We used a machine-learned model to estimate what the named method would give for every value below; these are not calculations or measurements. Some random noise has been added.

System: a substitutional Cr dopant paired with a substitutional W dopant (Cr_Ge–W_Ge) in Ge; functional: ML-HSE06; binding energy (positive if they attract) (between neutral defects): 1.97 eV.
The ML-HSE06 functional places the binding energy of the complex for neutral defects (positive = bound) for a complex of substitutional P and substitutional Sr in Si at 2.3 eV.
According to ML-r²SCAN, the relaxed work of separation (impurity left on the energetically preferred surface) for the RuAl(110)/ZrO$_2$(111) (baddeleyite type) interface after the addition of 1.0e15 O atoms per square centimetre (remark: not checked against measurements) equals 1.3 J m⁻².
In the case of an interstitial Ti atom at the interface that Si(111) forms with Ir$_2$Si (Co2Si type) (remark: an idealized interface), the interface segregation energy (lowest-energy interface site minus semiconductor bulk site) from ML-r²SCAN is -2.9 eV.
The table lists the ML-HSE06 complex binding energy (positive = bound) for neutral pair from neutral constituents for the Vac_Ge–Y_Ge center in Ge as about 3.01 eV.
Within the ML-r²SCAN approximation, the best-site segregation energy for the Ta_i defect at the buried interface of NiZn-covered Si(001) (remark: an idealized interface) takes the value -1.6 eV.
For the Ag(111)/SiO$_2$(001) (α-cristobalite type) stack with Si at a coverage of 3/4 ML between the layers (remark: not checked against measurements), ML-r²SCAN gives the interfacial work of separation (both surfaces relaxed, impurity retained by the one that binds it more strongly) as about 1.51 J m⁻².
The dopant segregation energy (positive if the dopant prefers the semiconductor interior to every interface site) obtained with ML-r²SCAN for the Pd/SiGe(001) interface with an extra Cu atom between lattice sites (remark: an idealized interface) is about -1.73 eV.
Note that the ML-r²SCAN relaxed interfacial work of separation for W(110) on B-terminated aluminium diboride-type ScB$_2$(11$\bar{2}$1) with Mg at 1/2 monolayer coverage between them (remark: not checked against measurements) is 1.6 J m⁻².
